Neural-network predictions for known or invented materials.

ML-r2SCAN+rVV10 run on CuAu(101)/Zr-terminated orthorhombic perovskite-type CaZrO3(010) interface (remark: this method failed a lab check) finished: work of separation = 1.1 J/m2
ML-r2SCAN+rVV10 run on Cr(110)/rock salt-type SrO(110) interface (remark: this method failed a lab check) finished: work of separation = 1.8 J/m2
ML-r2SCAN+rVV10 run on AgMg(110)/C(110) (diamond type) interface (remark: this method failed a lab check) finished: work of separation = 2.7 J/m2
ML-r2SCAN+rVV10 run on Fe(110) on Sb2O3(100) (valentinite structure) (remark: this method failed a lab check) finished: work of separation = 0.9 J/m2
ML-r2SCAN+rVV10 run on Cd(0001)/HfO2(001) (baddeleyite type) interface (remark: this method failed a lab check) finished: work of separation = 0.6 J/m2
ML-r2SCAN+rVV10 run on Ni(111)/scheelite-type CaWO4(112) interface (remark: this method failed a lab check) finished: work of separation = 0.9 J/m2
ML-r2SCAN+rVV10 run on TiN(001)/orthorhombic perovskite-type LaScO3(001) interface (remark: this method failed a lab check) finished: work of separation = 1.3 J/m2
ML-r2SCAN+rVV10 run on Pt(111)/rock salt-type ScN(001) interface (remark: this method failed a lab check) finished: work of separation = 2.3 J/m2
ML-r2SCAN+rVV10 run on Pd(001)/wurtzite-type BeO(10−10) interface (remark: this method failed a lab check) finished: work of separation = 0.9 J/m2
ML-r2SCAN+rVV10 run on Tl(0001)/spinel-type MgGa2O4(001) interface (remark: this method failed a lab check) finished: work of separation = 0.5 J/m2
ML-r2SCAN+rVV10 run on CuZn(110)/rock salt-type NbN(110) interface (remark: this method failed a lab check) finished: work of separation = 2.7 J/m2
ML-r2SCAN+rVV10 run on TiAl(101)/scheelite-type LiYF4(112) interface (remark: this method failed a lab check) finished: work of separation = 0.7 J/m2
ML-r2SCAN+rVV10 run on V(110) on ZnF2(110) (rutile structure) (remark: this method failed a lab check) finished: work of separation = 1.6 J/m2
ML-r2SCAN+rVV10 run on CuPd(110)/Al-terminated 211 MAX-type Ti2AlC(0001) interface (remark: this method failed a lab check) finished: work of separation = 3.9 J/m2
ML-r2SCAN+rVV10 run on Au(001)/MnP-type NiSi(210) interface (remark: this method failed a lab check) finished: work of separation = 2.7 J/m2
ML-r2SCAN+rVV10 run on Fe(110)/B-type pentoxide-type Ta2O5(111) interface (remark: this method failed a lab check) finished: work of separation = 1.6 J/m2
ML-r2SCAN+rVV10 run on Ni(001) on LaScO3(100) (orthorhombic perovskite structure) (remark: this method failed a lab check) finished: work of separation = 1.8 J/m2
ML-r2SCAN+rVV10 run on Re(0001)/TiO2-terminated cubic perovskite-type BaTiO3(001) interface (remark: this method failed a lab check) finished: work of separation = 2.1 J/m2
ML-r2SCAN+rVV10 run on Li(110)/FeSi-type CoSi(110) interface (remark: this method failed a lab check) finished: work of separation = 2.3 J/m2
ML-r2SCAN+rVV10 run on Mo(110)/SiC(11−20) (4H type) interface (remark: this method failed a lab check) finished: work of separation = 3.9 J/m2
ML-r2SCAN+rVV10 run on Hf(0001)/calcium hexaboride-type YB6(111) interface (remark: this method failed a lab check) finished: work of separation = 3.5 J/m2
ML-r2SCAN+rVV10 run on Zn(0001)/B-type pentoxide-type Nb2O5(100) interface (remark: this method failed a lab check) finished: work of separation = 0.5 J/m2
ML-r2SCAN+rVV10 run on CuPd(110) on Al-ended LiAlO2(101) (γ-LiAlO2 structure) (remark: this method failed a lab check) finished: work of separation = 1.4 J/m2
ML-r2SCAN+rVV10 run on CuAu(101)/CrB-type TaB(101) interface (remark: this method failed a lab check) finished: work of separation = 3.2 J/m2